Rough figures, taken from calculations and perturbed at random.

Evaluating the binding energy E_b (positive means attraction) for neutral pair from neutral constituents for a germanium–beryllium defect pair (Ge_{C}–Be_{C}) in cubic diamond (C) with approximate HSE gives 3.5 eV.
Result for the phosphorus–vacancy pair moving on the tellurium sublattice in ZnTe (zinc telluride) (#216, zinc-blende, +1 charge state), approximate HSE level, barrier to long-range migration in three dimensions: about 2.6 eV.
[approximate r²SCAN] The barrier to long-range migration in three dimensions for Fe migration by the interstitial mechanism in SiC (F-43m, 3C, charge +2) (remark: At the highest saddle the closed shell isn't the lowest electronic state; If the spin changes on the way, to 4 unpaired electrons, the barrier in r2SCAN could be as low as 2.76 eV; If the spin changes on the way, to 4 unpaired electrons, the barrier in HSE06 could be as low as 2.55 eV; If the spin changes on the way, to 2 unpaired electrons, the barrier in r2SCAN in the smaller cell could be as low as 2.86 eV) is 3.57 eV.
What does approximate HSE give for the E_CBM - E(0/+) of a tin–nitrogen defect pair (Sn_{C}–N_{C}) in diamond (C)? about 1.62 eV.
With approximate r2SCAN (VASP, on a learned potential's structure, cutoff ev: 450, mesh ang: 32, semicore: True), the GB segregation energy E_seg per defect for a (10-15) grain boundary in Ru with interstitial S at site 2 is -2.03 eV.
The energy to transfer the dopant from the Si0.5Ge0.5 interior to the interface that approximate r²SCAN assigns to N replacing Ge or Si at the interface between Si0.5Ge0.5 and the Si(110) substrate (at a coverage of 1.19 × 10¹⁴ atoms cm⁻²) (remark: another sort of site lies lower; the alloy is an ordered stand-in) is -0.10 eV.
For a Σ11(113) grain boundary in Ir with Si for its tight atom, the approximate HSE06 (Ansatz, on a learned potential's structure, mesh ang: 24) GB segregation energy E_seg per defect is -0.03 eV.
This section concerns a SnSe2/MoSi2N4 van der Waals heterostructure, whose band offset CBM(top layer) − CBM(bottom layer) in approximate r2SCAN+rVV10 with HSE06 band edges is about -1.89 eV.
